# Predictions of a model fitted to DFT for known or invented materials (not calculations)

Task: estimate the ML-r2SCANh result for CsBePO₄ (Pnma) (remark: without LO-TO splitting).
Answer: top optical phonon 1219 cm-1

Q: What does ML-r2SCAN+U give for BaSrNiWO₆ (F4̄3m) (remark: without LO-TO splitting)?
A: The top optical phonon is 855 cm-1.

Q: What does ML-r2SCAN give for monoclinic TbO(OH) (remark: without LO-TO splitting)?
A: The top optical phonon is 3772 cm-1.

Task: estimate the ML-r2SCAN result for Tl₂ZnInSb₃Te₇ (Cmm2) (remark: without LO-TO splitting).
Answer: top optical phonon 186 cm-1

Task: estimate the ML-r2SCAN+rVV10 result for AsSe₄₀S₇ (P1) (remark: without LO-TO splitting).
Answer: top optical phonon 388 cm-1

Task: estimate the ML-HSEsol result for Cd₂ZnAlSi₂As₅Se (P1) (remark: without LO-TO splitting).
Answer: top optical phonon 430 cm-1

Task: estimate the ML-r2SCAN result for Mg₂Cu₂Au₃ (Cmmm) (remark: without LO-TO splitting).
Answer: top optical phonon 260 cm-1

Task: estimate the ML-HSEsol result for TiZr₃O₈ (Ia3̄) (remark: without LO-TO splitting).
Answer: top optical phonon 774 cm-1

Task: estimate the ML-r2SCANh result for NaNbMoO₆ (R3) (remark: without LO-TO splitting).
Answer: top optical phonon 958 cm-1

Task: estimate the ML-r2SCAN result for ZnHg₃Se₄ (P4̄3m) (remark: without LO-TO splitting).
Answer: top optical phonon 193 cm-1

Q: What does ML-r2SCAN+rVV10 give for PoPa₂O₆ (Cc) (remark: without LO-TO splitting)?
A: The top optical phonon is 686 cm-1.

Q: What does ML-r2SCAN give for Rb₂PaF₇ (C2/c) (remark: without LO-TO splitting)?
A: The top optical phonon is 534 cm-1.

Task: estimate the ML-r2SCAN result for AgTaO₂Cl₂ (P2₁/m) (remark: without LO-TO splitting).
Answer: top optical phonon 845 cm-1

Task: estimate the ML-r2SCAN result for LaSiC6 (P-1) (remark: without LO-TO splitting).
Answer: top optical phonon 1742 cm-1

Q: What does ML-r2SCAN+U give for Sr₂Mn₂O₅ (Cmmm) (remark: without LO-TO splitting)?
A: The top optical phonon is 664 cm-1.

Q: What does ML-r2SCAN give for ZnAuF₃ (Pmn2₁) (remark: without LO-TO splitting)?
A: The top optical phonon is 483 cm-1.

Task: estimate the ML-r2SCAN result for CuGe₁₂Sn₁₆P₃ (P1) (remark: without LO-TO splitting).
Answer: top optical phonon 309 cm-1

Q: What does ML-r2SCAN give for Ca6HfO8 (Fm-3m) (remark: without LO-TO splitting)?
A: The top optical phonon is 590 cm-1.

Task: estimate the ML-r2SCAN+rVV10 result for Cs3Rb6Li3Np9BS27 (P1) (remark: without LO-TO splitting).
Answer: top optical phonon 619 cm-1

Task: estimate the ML-HSE06 result for Ga₂MoO₆ (Aea2) (remark: without LO-TO splitting).
Answer: top optical phonon 969 cm-1

Task: estimate the ML-HSEsol result for Fe₄Ti₅GeO₁₈ (P1) (remark: without LO-TO splitting).
Answer: top optical phonon 822 cm-1

Q: What does ML-r2SCAN+rVV10 give for Ga₂SbS₄ (I4/m) (remark: without LO-TO splitting)?
A: The top optical phonon is 383 cm-1.

Task: estimate the ML-r2SCAN result for K₁₁SrYZr₅As₁₂ (C2) (remark: without LO-TO splitting).
Answer: top optical phonon 274 cm-1

Task: estimate the ML-r2SCAN+rVV10 result for Na₃Sc₃PuS₈ (R3̄m) (remark: without LO-TO splitting).
Answer: top optical phonon 331 cm-1